Machine-learning estimates, not calculations

When the Fm-3m TaC(100)/F-43m ThNiSn(110) interface is calculated with estimated r²SCAN+rVV10 (remark: this method failed a lab check: work of separation), the interface separation energy is 1.99 J/m².
When the P6/mmm ScB₂(11-20)/C2/c SrSiO₃(11-1) interface is calculated with estimated r²SCAN+rVV10 (remark: this method failed a lab check: work of separation), the interface separation energy is 1.12 J/m².
We ran estimated r²SCAN+rVV10 on Pnma Cr3C(010) on Cmcm YGe(001) and found that its interface separation energy is 3.45 J/m².
We ran estimated r²SCAN+rVV10 on the Fd-3m ZnGa₂O₄(110)/I4/mcm SrS₂(112) interface and found that its interface separation energy is 1.05 J/m².